Estimated by a model fitted to DFT

Compound	Symmetry	Case	Method	Result
β-Ga2O3	-	single C atom replacing O immediately neighbouring an extra Co atom between lattice sites	estimated HSE06	reaction energy gain for C_O(+4) + Co_i(+2) → C_O–Co_i(+6) -2.16 eV
HfSiO4	I41/amd	complex of C in place of one Hf atom and an In_Hf substitution	ML-estimated HSE06	binding energy (positive if they attract) (between neutral defects) 0.9 eV
quartz-type GeO2	-	As on Ge's site next to Ca on Ge's site	ML-HSE06	binding energy with the Fermi level at the conduction band's bottom -0.08 eV
antiferrodistortive SrTiO3	-	S occupying one O site with C at a site normally held by O as its nearest neighbour	ML-estimated HSE06	binding energy of the complex formed via C_O(-2) + S_O(0) → C_O–S_O(-2) -0.05 eV
rhombohedral perovskite LaAlO3	-	Mn on the Al sublattice and a vacancy left by a missing Al atom on neighbouring sites	ML-predicted HSE06	pair binding energy (Mn_Al(+2) + v_Al(+2) → Mn_Al–v_Al(+4)) -0.35 eV
C	Fd-3m	In_C-O_i complex	estimated HSE06	binding energy associated with In_C(-1) + O_i(-2) → In_C–O_i(-3) -0.27 eV
θ-Al2O3	C2/m	single Zr atom replacing Al as a nearest neighbour of W on the Al sublattice	ML-predicted HSE06	defect-pair binding energy for W_Al(+2) + Zr_Al(+1) → W_Al–Zr_Al(+3) -0.82 eV
Hf0.5Zr0.5O2 in hafnia's polar orthorhombic form, with Hf and Zr in alternate (001) planes	-	complex of cadmium in place of one zirconium atom and tantalum replacing a zirconium atom	surrogate HSE06	binding energy of the pair in charge state +1 0.23 eV